Within ML-HSE06 + spin-orbit coupling, the indium phosphide/Al₀.₃₁₂₅Ga₀.₆₈₇₅As heterojunction on InP(001) (remark: this method failed a lab check) is found to have an electron barrier from the first layer into the second of 0.18 eV.